Estimates, from a fitted model

Columns: ML-estimated atomic volume [Å³]; ML-estimated thermal conductivity λ [W/(cm K)]
Ba4SiBi4Te10Se2: 35.1 0.00454
Te9Rh2Br6: 30.0 0.0095
Li2SiAu: 14.20 0.54
F10Li2NdRb5 [Pnma]: 17.52 0.0077
AsZrRh: 16.34 0.062
Rb3As0.04Sb0.96S4: 32.3 0.0079
Na2AlAu: 21.9 0.57
Fe3C22H8: 11.09 0.075
LiSmAs0.1P3.9O12: 12.51 0.0200
Na3DyV2O8: 14.01 0.0260
CuAgH6C4.95Ge0.05N3O: 11.28 0.0153
Cr2FeAgH4O10: 11.19 0.0166
ZnGa6Ag2SnS13: 21.8 0.0152
F3LiMg: 9.81 0.068
Mn2Ag6O7 [C2/m]: 12.85 0.0182
Br4Ir: 28.5 0.0142